Learned estimates of DFT results (not simulated directly)

a-Ti₀.₅Y₀.₅O₁.₀₇N₀.₄₆ on a GaN substrate / ML-r²SCAN with hybrid band edges (remark: a learned potential made the glass; this method failed a lab check) / ΔE_c (barrier for electrons): 0.7 eV